{"formula": "Rb3Cu3P2", "sg": "R-3m", "xc": "ML-r2SCAN+rVV10", "hole eff. mass [m_e]": 1.37}
{"formula": "amorphous silicon barium oxide (Si₀.₅₁Ba₀.₄₉O₁.₅₁)", "xc": "ML-r2SCAN+rVV10", "remark": "a learned potential made the glass", "material density [g/cm³]": 4.24}